Estimated by a model fitted to DFT

trigonal CaCd<sub>2</sub>P<sub>2</sub>(0001) with a hexagonal SrAgP(0001) overlayer
functional: ML-estimated r2SCAN+rVV10
interfacial work of separation: 1.26 J m⁻²

hexagonal ScAl<sub>3</sub>C<sub>3</sub>(0001) with an orthorhombic LaInO<sub>3</sub>(110) overlayer
functional: ML-estimated r2SCAN+rVV10
interfacial work of separation: 2.63 J m⁻²

tetragonal TaP(001) with a β-W(110) overlayer
functional: ML-estimated r2SCAN+rVV10
interfacial work of separation: 5.21 J m⁻²

bcc Cr(100) with an orthorhombic YGe(010) overlayer
functional: ML-estimated r2SCAN+rVV10
interfacial work of separation: 2.27 J m⁻²

orthorhombic AlGaN<sub>2</sub>(100) [wurtzite (11-20)] with a tetragonal BiOCl(001) overlayer
functional: ML-estimated r2SCAN+rVV10
interfacial work of separation: 0.38 J m⁻²

P63/mcm Hf5Al3N(10-10) on P63/mmc InGaO3(0001)
functional: ML-estimated r2SCAN+rVV10
remark: this method failed a lab check: work of separation
interfacial work of separation: 2.9 J m⁻²

α-GaGeTe(0001) with a bcc Nb(111) overlayer
functional: ML-estimated r2SCAN+rVV10
remark: this method failed a lab check: work of separation
interfacial work of separation: 1.72 J m⁻²

tetragonal RuIn<sub>3</sub>(001) with a rhombohedral AgScO<sub>2</sub>(01-12) overlayer
functional: ML-estimated r2SCAN+rVV10
interfacial work of separation: 0.84 J m⁻²

Pm-3m NbIr3(100) on Pnma Na2S5(110)
functional: ML-estimated r2SCAN+rVV10
remark: this method failed a lab check: work of separation
interfacial work of separation: 2.94 J m⁻²

cubic CsPbCl<sub>3</sub>(100) with a trigonal ZrTe<sub>2</sub>(0001) overlayer
functional: ML-estimated r2SCAN+rVV10
remark: this method failed a lab check: work of separation
interfacial work of separation: 0.25 J m⁻²

fcc Pb(110) with a tetragonal TiAl<sub>3</sub>(112) overlayer
functional: ML-estimated r2SCAN+rVV10
interfacial work of separation: 1.42 J m⁻²

trigonal CaMg<sub>2</sub>As<sub>2</sub>(0001) with a WC-type ZrTe(10-10) overlayer
functional: ML-estimated r2SCAN+rVV10
remark: this method failed a lab check: work of separation
interfacial work of separation: 0.53 J m⁻²